{"formula": "ZrN(100)–1L SnO interface", "xc": "ML-r2SCAN+rVV10 with HSE06 band edges", "remark": "this method failed a lab check", "E_c − E_F at the interface [eV]": 1.14}
{"formula": "monolayer MoSe2 on TiTe2", "xc": "ML-r2SCAN+rVV10 with HSE06 band edges", "remark": "this method failed a lab check", "E_c − E_F at the interface [eV]": 1.15}
{"formula": "Cu(110)–1L WSSe (S side down) interface", "xc": "ML-r2SCAN+rVV10 with HSE06 band edges", "remark": "this method failed a lab check", "E_c − E_F at the interface [eV]": 0.42}
{"formula": "monolayer MoSe2 on VTe2", "xc": "ML-r2SCAN+rVV10 with HSE06 band edges", "remark": "this method failed a lab check", "E_c − E_F at the interface [eV]": 1.03}
{"formula": "monolayer BiOI on Ag(100)", "xc": "ML-r2SCAN+rVV10 with HSE06 band edges", "remark": "this method failed a lab check", "E_c − E_F at the interface [eV]": -0.57}
{"formula": "monolayer HfS2 on Co(0001)", "xc": "ML-r2SCAN+rVV10 with HSE06 band edges", "remark": "this method failed a lab check", "E_c − E_F at the interface [eV]": 0.30}
{"formula": "Zn(0001)–1L WSe2 interface", "xc": "ML-r2SCAN+rVV10 with HSE06 band edges", "remark": "this method failed a lab check", "E_c − E_F at the interface [eV]": 0.72}
{"formula": "W(100)–1L InSe interface", "xc": "ML-r2SCAN+rVV10 with HSE06 band edges", "remark": "this method failed a lab check", "E_c − E_F at the interface [eV]": 1.06}
{"formula": "Sn(100)–1L antimonene interface", "xc": "ML-r2SCAN+rVV10 with HSE06 band edges", "remark": "this method failed a lab check", "E_c − E_F at the interface [eV]": 0.74}
{"formula": "Pd(110)–1L Bi2Te3 interface", "xc": "ML-r2SCAN+rVV10 with HSE06 band edges", "remark": "this method failed a lab check", "E_c − E_F at the interface [eV]": -0.34}
{"formula": "Nb2CS2–1L PtTe2 interface", "xc": "ML-r2SCAN+rVV10 with HSE06 band edges", "remark": "this method failed a lab check", "E_c − E_F at the interface [eV]": 1.02}
{"formula": "Au(110)–1L GeS interface", "xc": "ML-r2SCAN+rVV10 with HSE06 band edges", "remark": "this method failed a lab check", "E_c − E_F at the interface [eV]": 1.02}
{"formula": "monolayer WS2 on VS2", "xc": "ML-r2SCAN+rVV10 with HSE06 band edges", "remark": "this method failed a lab check", "E_c − E_F at the interface [eV]": 1.66}
{"formula": "Ru(10-10)–1L MoSSe (Se side down) interface", "xc": "ML-r2SCAN+rVV10 with HSE06 band edges", "remark": "this method failed a lab check", "E_c − E_F at the interface [eV]": 0.96}
{"formula": "TaC(100)–1L PtS2 interface", "xc": "ML-r2SCAN+rVV10 with HSE06 band edges", "remark": "this method failed a lab check", "E_c − E_F at the interface [eV]": 0.75}
{"formula": "1T-TaSe2–1L TiS3 interface", "xc": "ML-r2SCAN+rVV10 with HSE06 band edges", "remark": "this method failed a lab check", "E_c − E_F at the interface [eV]": 0.45}
{"formula": "HfTe2–1L GeS interface", "xc": "ML-r2SCAN+rVV10 with HSE06 band edges", "remark": "this method failed a lab check", "E_c − E_F at the interface [eV]": 1.72}
{"formula": "Mg(10-10)–1L WS2 interface", "xc": "ML-r2SCAN+rVV10 with HSE06 band edges", "remark": "this method failed a lab check", "E_c − E_F at the interface [eV]": 0.39}
{"formula": "TiC(100)–1L arsenene interface", "xc": "ML-r2SCAN+rVV10 with HSE06 band edges", "remark": "this method failed a lab check", "E_c − E_F at the interface [eV]": 0.71}
{"formula": "MoSi2(110)–1L GaS interface", "xc": "ML-r2SCAN+rVV10 with HSE06 band edges", "remark": "this method failed a lab check", "E_c − E_F at the interface [eV]": 0.54}
{"formula": "monolayer SnS2 on Ni(111)", "xc": "ML-r2SCAN+rVV10 with HSE06 band edges", "remark": "this method failed a lab check", "E_c − E_F at the interface [eV]": 0.33}
{"formula": "NbSe2–1L GaTe interface", "xc": "ML-r2SCAN+rVV10 with HSE06 band edges", "remark": "this method failed a lab check", "E_c − E_F at the interface [eV]": 1.68}
{"formula": "HfN(100)–1L BiOCl interface", "xc": "ML-r2SCAN+rVV10 with HSE06 band edges", "remark": "this method failed a lab check", "E_c − E_F at the interface [eV]": -0.78}
{"formula": "monolayer MoTe2 on ZrSiS", "xc": "ML-r2SCAN+rVV10 with HSE06 band edges", "remark": "this method failed a lab check", "E_c − E_F at the interface [eV]": 1.06}